Crystal & Symmetry & System & Method & Remark & Ionisation energy [eV] \\
\hline
monoclinic GeAs2O4 & P2_1/c, no. 14 & (011) face & ML-DFT (r2SCAN) & - & 5.95 \\
monoclinic Bi2(O2)Cl2 & C2/m, no. 12 & (001) face & ML-r2SCAN+rVV10 & - & 7.71 \\
Gd2InBiTe6 & Cmme & (113) surface & ML-r2SCAN+rVV10 & - & 5.21 \\
cubic GeF4 & Fd-3m, no. 227 & (210) face & ML-r2SCAN+rVV10 & - & 10.27 \\
monoclinic Sr2CoWO6 & C2/m, no. 12 & (001) face & ML-r2SCAN+U & - & 3.85 \\
monoclinic KAgPS3 & C2/m, no. 12 & (100) face & ML-r2SCAN+rVV10 & - & 5.01 \\
InYO3 & Pnma & (112) surface & ML-DFT (r2SCAN) & - & 6.28 \\
orthorhombic In3TaO7 & C222_1, no. 20 & (011) face & ML-DFT (r2SCAN) & - & 6.92 \\
orthorhombic MgInAlS4 & Imma, no. 74 & (011) face & ML-r2SCAN+rVV10 & - & 5.51 \\
tetragonal Mg4BeTe5 & I-4, no. 82 & (101) face & ML-r2SCAN+rVV10 & - & 5.88 \\
rhombohedral RbPO2NH & R-3, no. 148 & (01-12) face & ML-DFT (r2SCAN) & - & 5.27 \\
monoclinic BaAuSbTe3 & P2_1/m, no. 11 & (014) face & ML-r2SCAN+rVV10 & - & 4.41 \\
cubic CeTeI & F-43m, no. 216 & (100) face & ML-DFT (r2SCAN) & - & 5.00 \\
monoclinic Ba3Sr3Hf4Si2N12 & C2/m, no. 12 & (111) face & ML-DFT (r2SCAN) & - & 2.60 \\
orthorhombic BSCl & Pca2_1, no. 29 & (010) face & ML-r2SCAN+rVV10 & - & 7.07 \\
cubic SrTi3CO5 & P-43m, no. 215 & (210) face & ML-DFT (r2SCAN) & - & 4.34 \\
monoclinic Ba2B2O5 & P2_1/c, no. 14 & (111) face & ML-DFT (r2SCAN) & - & 4.65 \\
orthorhombic In2SSe5 & Cmcm, no. 63 & (110) face & ML-r2SCAN+rVV10 & - & 5.61 \\
orthorhombic Sr4Si10O23F2 & P2_12_12, no. 18 & (100) face & ML-DFT (r2SCAN) & - & 6.12 \\
rhombohedral YF3 & R-3c, no. 167 & (11-23) face & ML-DFT (r2SCAN) & - & 8.91 \\
monoclinic CsRbSnGeBi2 & P2_1/m, no. 11 & (113) face & ML-r2SCAN+rVV10 & - & 3.23 \\
monoclinic La4MgS7 & C2/m, no. 12 & (010) face & ML-r2SCAN+rVV10 & - & 5.13 \\
hexagonal KBiTe2 & P6_3/mmc, no. 194 & (0001) face & ML-r2SCAN+rVV10 & - & 2.75 \\
Ba2La2Cr3VO12 & C2/m & (131) surface & ML-DFT (r2SCAN) & - & 4.43 \\
triclinic P4O7Se & P-1, no. 2 & (01-1) face & ML-r2SCAN+rVV10 & - & 6.75 \\
triclinic Gd3PtO6 & P-1, no. 2 & (1-10) face & ML-DFT (r2SCAN) & - & 4.93 \\
monoclinic Rb3ErO3 & P2_1/c, no. 14 & (100) face & ML-DFT (r2SCAN) & 4f levels left out & 2.47 \\
monoclinic KTbP4O12 & P2_1, no. 4 & (40-1) face & ML-DFT (r2SCAN) & 4f levels left out & 7.14 \\
Ca3Sn2 & P43212 & (102) surface & ML-r2SCAN+rVV10 & - & 3.09 \\
rhombohedral LiAlSe2 & R-3m, no. 166 & (10-14) face & ML-DFT (r2SCAN) & - & 5.70 \\
tetragonal MgMn3S3O9 & I4_122, no. 98 & (211) face & ML-DFT (r2SCAN) & - & 5.23 \\
rhombohedral NaAsTe & R-3, no. 148 & (10-17) face & ML-r2SCAN+rVV10 & - & 4.60 \\